ML-r2SCAN predicts that a neutral In vacancy in Ag2In6Sn (C2/m) (In-rich) has a formation energy of 0.32 eV.
ML-r2SCAN predicts that a neutral missing oxygen atom (VO) in tetragonal Cu₂Mg₂O₃ (P4/mmm, #123) (at the O-rich extreme) has a formation energy of 4.24 eV.
ML-r2SCAN predicts that a neutral O vacancy in Gd2GeO5 (C2/c) (O-rich) has a formation energy of 3.86 eV.
ML-r2SCAN gives a neutral missing manganese atom (VMn) in tetragonal MnAg₈ (I4/mmm, #139) (at the Mn-rich extreme) a formation energy of 0.86 eV.
ML-r2SCAN gives a neutral missing gold atom (VAu) in orthorhombic Tb₂PtAu (Pmc2₁, #26) (at the Au-rich extreme) a formation energy of 2.14 eV.
ML-r2SCAN+rVV10 gives a neutral missing tin atom (VSn) in tetragonal Sr₂SnAs₂ (P4/mbm, #127) (at the Sn-rich extreme) a formation energy of 0.66 eV.
ML-r2SCAN predicts that a neutral Ba vacancy in Ba8Hf6TiS3O19 (P-1) (Ba-rich) has a formation energy of 7.08 eV.
ML-r2SCAN predicts that a neutral missing silver atom (VAg) in orthorhombic AgSbSe (Pnma, #62) (at the Ag-rich extreme) has a formation energy of 0.13 eV.
ML-r2SCAN+rVV10 gives a neutral missing oxygen atom (VO) in monoclinic Na₂CaBiO₄ (Cc, #9) (at the O-rich extreme) a formation energy of 2.04 eV.
ML-r2SCAN predicts that a neutral missing manganese atom (VMn) in tetragonal PaMnGa₂ (P4/nmm, #129) (at the Mn-rich extreme) has a formation energy of 0.92 eV.
ML-r2SCAN gives a neutral missing lanthanum atom (VLa) in monoclinic LaNi₂Ga₂ (P2₁/c, #14) (at the La-rich extreme) a formation energy of 4.19 eV.
ML-r2SCAN predicts that a neutral missing oxygen atom (VO) in monoclinic Rb₅UO₆ (C2/m, #12) (at the O-rich extreme) has a formation energy of 2.87 eV.
ML-r2SCAN predicts that a neutral missing platinum atom (VPt) in tetragonal NiPt₂Cd (P4/mmm, #123) (at the Pt-rich extreme) has a formation energy of 1.45 eV.
ML-r2SCAN gives a neutral missing sulfur atom (VS) in orthorhombic Ag₂CdGeS₄ (Pmn2₁, #31) (at the S-rich extreme) a formation energy of 1.87 eV.
ML-r2SCAN predicts that a neutral Rh vacancy in La4RhAg (F-43m) (Rh-rich) has a formation energy of 2.45 eV.
ML-r2SCAN+rVV10 predicts that a neutral missing nitrogen atom (VN) in triclinic C₈H₂₀AlN₃ (P1̄, #2) (at the N-rich extreme) has a formation energy of 2.05 eV.